ML-r2SCAN predicts that manganese dissolved at low concentration in Pd [Fm-3m, No. 225] has a heat of solution from its element of -1.64 eV.
ML-HSE06 gives the ClF2Pd (001) surface [P1, No. 1] (from the bulk band edges) an ionization potential of 8.36 eV.
ML-r2SCAN gives Ba10B5Br2Cl3O15 [P-3m1] (at 300 K) an isotopically pure lattice thermal conductivity of 0.90 W/(m K).
ML-r2SCAN predicts that Au6O5ScSrY12 [P-6, No. 174] has a shear modulus of 36.5 GPa.